In place of calculations or measurements, all entries below give a machine-learned model's estimate of what the named method would yield. Some random noise has been added.

With ML-predicted r2SCAN, the relaxed work of adhesion for YOF(0001) (rhombohedral oxyfluoride structure) coated with Pd(001), with 4.0e14 atoms/cm² of C at the boundary (remark: not checked against measurements) is 0.49 J/m2.
Within ML-predicted r2SCAN, the interfacial work of separation (both surfaces relaxed, impurity retained by the one that binds it more strongly) for the interface between In(101) and rock salt-type LiF(001) containing Cl at a dose of 5.4e14 cm^-2 (remark: not checked against measurements) comes to 0.1 J/m².
Q: What is the ML-predicted r2SCAN interfacial work of separation for Cu(111) on MoO3(100) (molybdite structure) with 4.6 atoms of N per square nanometre trapped beneath the film (remark: not checked against measurements)? A: about 0.55 J/m².
The relaxed work of adhesion that ML-predicted r2SCAN assigns to Ru(0001) on Si-ended La2SiO5(010) (X1 oxyorthosilicate structure) with 12.9 atoms of Zr per square nanometre between them (remark: not checked against measurements) is about 1.7 J/m².
As for Au(001) on rhenium diboride-type ReB2(10-10) with 3.1 N atoms per square nanometre trapped beneath the film (remark: not checked against measurements), the relaxed work of separation with ML-predicted r2SCAN comes out at 2.2 J/m2.
